Estimated by a model fitted to DFT

| crystal | space group | system | theory | remark | result |
|---|---|---|---|---|---|
| m-HfO2 | - | lanthanum–fluorine complex (La_Hf–F_i) | estimated HSE06 hybrid DFT | shallow levels aren't counted | (0/2-) defect level above the top of the valence band 1.69 eV |
| wurtzite GaN | P63mc | W on Ga's site next to interstitial Ga | surrogate HSE06 hybrid DFT | - | association energy ((W_Ga-Ga_i)⁴⁺ formed from W_Ga⁺ + Ga_i³⁺, energy cost of separating the pair) -0.65 eV |
| Si | - | complex formed by a cobalt interstitial defect and a vanadium interstitial defect | estimated HSE06 hybrid DFT | - | association energy (neutral defects, energy cost of separating the pair) 0.93 eV |
| 4H-SiC | P63mc | interstitial Cu next to interstitial Fe | estimated HSE06 hybrid DFT | shallow levels aren't counted | (0/-) defect level above the top of the valence band 2.79 eV |
| ordered Hf0.5Zr0.5O2 | No. 7 | rhenium–titanium complex (Re_Hf–Ti_Hf), chemically ordered alloy | ML-predicted HSE06 hybrid DFT | - | association energy ((Re_Hf-Ti_Hf)⁴⁺ formed from Re_Hf³⁺ + Ti_Hf⁺, energy cost of separating the pair) -0.14 eV |
| corundum (Al2O3) | - | niobium–nickel complex (Nb_Al–Ni_i) | ML-predicted HSE06 hybrid DFT | - | association energy (p-type limit, EF = Ev, energy cost of separating the pair) -2.2 eV |
| beta-Ga2O3 | - | selenium–vacancy complex (Se_O–V_Ga) | surrogate HSE06 hybrid DFT | shallow levels aren't counted | (0/-) defect level above the top of the valence band 2.63 eV |
| zinc-blende Si0.5Ge0.5 | No. 216 | tin–zinc complex (Sn_Ge–Zn_Si), chemically ordered alloy | ML-predicted HSE06 hybrid DFT | - | association energy (neutral defects, energy cost of separating the pair) 0.21 eV |
| monoclinic ZrO2 | - | hydrogen–lithium complex (H_i–Li_i) | estimated HSE06 hybrid DFT | shallow levels aren't counted | (2+/0) defect level above the top of the valence band 3.71 eV |
| GaAs | - | carbon–yttrium complex (C_As–Y_Ga) | ML-HSE06 hybrid DFT | - | association energy (EF = Ev + Eg/2, energy cost of separating the pair) 0.31 eV |
| low quartz (SiO2) | - | sodium–tin complex (Na_Si–Sn_Si) | surrogate HSE06 hybrid DFT | - | association energy (neutral defects, energy cost of separating the pair) 0.86 eV |